GaAsP (6.25% P)–GaAs₀.₃₇₅P₀.₂₅Sb₀.₃₇₅ heterointerface, (001) orientation, at the in-plane lattice constant of In₀.₁₈₇₅Al₀.₈₁₂₅P
functional: ML-HSE06 + SOC
remark: this method failed a lab check
VBO (GaAs₀.₉₃₇₅P₀.₀₆₂₅ − GaAs₀.₃₇₅P₀.₂₅Sb₀.₃₇₅): -0.53 eV

In0.375Al0.4375Ga0.1875As/AlAs0.5P0.5 on InP(001)
functional: ML-HSE06 + SOC
remark: this method failed a lab check
VBO (In₀.₃₇₅Al₀.₄₃₇₅Ga₀.₁₈₇₅As − AlAs₀.₅P₀.₅): 0.29 eV

In0.3125Al0.6875P/AlAs on Al0.5625Ga0.4375As(110)
functional: ML-HSE06 + SOC
remark: this method failed a lab check
VBO (In₀.₃₁₂₅Al₀.₆₈₇₅P − AlAs): -0.26 eV

ZnSe–InGaAs (6.25% In) heterointerface, (110) orientation, at the in-plane lattice constant of Zn₀.₂₅Mg₀.₇₅S
functional: ML-HSE06 + SOC
remark: this method failed a lab check
VBO (ZnSe − In₀.₀₆₂₅Ga₀.₉₃₇₅As): -1.04 eV

Hg₀.₀₆₂₅Cd₀.₈₁₂₅Mg₀.₁₂₅S₀.₁₂₅Se₀.₈₇₅–InAs heterointerface, (001) orientation, at the in-plane lattice constant of AlAs₀.₂₅Sb₀.₇₅
functional: ML-HSE06 + SOC
remark: this method failed a lab check
VBO (Hg₀.₀₆₂₅Cd₀.₈₁₂₅Mg₀.₁₂₅S₀.₁₂₅Se₀.₈₇₅ − InAs): -0.90 eV

In₀.₉₃₇₅Al₀.₀₆₂₅As₀.₆₂₅P₀.₃₇₅–InGaAs (50% In) heterointerface, (001) orientation, at the in-plane lattice constant of InAs
functional: ML-HSE06 + SOC
remark: this method failed a lab check
VBO (In₀.₉₃₇₅Al₀.₀₆₂₅As₀.₆₂₅P₀.₃₇₅ − In₀.₅Ga₀.₅As): -0.26 eV

SiGe (62.5% Ge)–Si heterointerface, (001) orientation, at the in-plane lattice constant of Si₀.₈₇₅Sn₀.₁₂₅
functional: ML-HSE06 + SOC
remark: this method failed a lab check
VBO (Si₀.₃₇₅Ge₀.₆₂₅ − Si): 0.34 eV

Ge–In₀.₁₈₇₅Al₀.₅₆₂₅Ga₀.₂₅As heterointerface, (001) orientation, at the in-plane lattice constant of GaAs
functional: ML-HSE06 + SOC
remark: this method failed a lab check
VBO (Ge − In₀.₁₈₇₅Al₀.₅₆₂₅Ga₀.₂₅As): 0.83 eV

CdS–In₀.₁₂₅Al₀.₈₇₅As₀.₂₅P₀.₇₅ heterointerface, (110) orientation, at the in-plane lattice constant of Ge
functional: ML-HSE06 + SOC
remark: this method failed a lab check
VBO (CdS − In₀.₁₂₅Al₀.₈₇₅As₀.₂₅P₀.₇₅): -0.72 eV

Mg0.125Cd0.125Zn0.75O/In0.0625Ga0.9375N on GaN(10−10)
functional: ML-HSE06 + SOC
remark: this method failed a lab check
VBO (Mg₀.₁₂₅Cd₀.₁₂₅Zn₀.₇₅O − In₀.₀₆₂₅Ga₀.₉₃₇₅N): -0.05 eV

CdMgTe (75% Cd)–CdTe heterointerface, (001) orientation, at the in-plane lattice constant of CdTe
functional: ML-HSE06 + SOC
remark: this method failed a lab check
VBO (Cd₀.₇₅Mg₀.₂₅Te − CdTe): -0.15 eV

AlGaAs (18.75% Al)–In₀.₅Ga₀.₅As₀.₀₆₂₅P₀.₉₃₇₅ heterointerface, (001) orientation, at the in-plane lattice constant of InP
functional: ML-HSE06 + SOC
remark: this method failed a lab check
VBO (Al₀.₁₈₇₅Ga₀.₈₁₂₅As − In₀.₅Ga₀.₅As₀.₀₆₂₅P₀.₉₃₇₅): 0.30 eV